As$_{2}$H$_{22}$C$_{17}$N$_{3}$O$_{6}$ in C2 by ML-HSE06 => estimated band gap E$_{g}$ 3.82 eV
(010) N1 Ta2 surface in Pnnm by ML-r2SCAN => surface energy σ 3.08 J/m^2
Hf9 N15 Na1 Si2 in I$\bar{4}$3m by ML-r2SCAN, without spin-orbit coupling, over all directions => electron effective mass m* 0.61 mₑ
(131) Co2 Cs3 K1 N7 W2 surface in Cmcm by ML-RPBE => sulfur adsorption energy calculated with the RPBE functional -1.18 eV
P63/mmc Tm(0001) on F-43m BAs(100) by ML-r2SCAN+rVV10 with HSE06 band edges (remark: this method failed a lab check; 4f levels left out) => electron Schottky barrier 1.19 eV
AlGaSb2 in I-42d, Sb vacancy by ML-r2SCAN with HSE06 band edges (remark: further charges may be stable) => charge-state transition level (+1/0) referenced to the VBM 0.45 eV
Ga1 Si1 Te3 in Pa$\bar{3}$, at a temperature of 300 K by ML-r2SCAN+rVV10 => phonon thermal conductivity of the isotopically pure crystal 0.61 W/(m·K)
K4 Li2 Sr9 Te12 in R$\bar{3}$m by ML-r2SCAN => ε$_{elec}$ from r2SCAN 4.75
a-(SiO$_{2}$)$_{0.551}$(B$_{2}$O$_{3}$)$_{0.246}$(Al$_{2}$O$_{3}$)$_{0.159}$(Y$_{2}$O$_{3}$)$_{0.043}$ by ML-r2SCAN (remark: a learned potential made the glass) => ε$_{s}$ 5.02
a-(Y$_{2}$O$_{3}$)$_{0.942}$(SrO)$_{0.058}$ by ML-r2SCAN+rVV10 (remark: a learned potential made the glass) => E-modulus 108 GPa
V(110)/Al$_{2}$SiO$_{5}$(101) by ML-r2SCAN+rVV10 with HSE06 band edges => electron Schottky barrier 2.44 eV
a-As$_{41}$Te$_{18}$Se$_{41}$ by ML-r2SCAN+rVV10 (remark: a learned potential made the glass) => material density 4.73 g/cm^3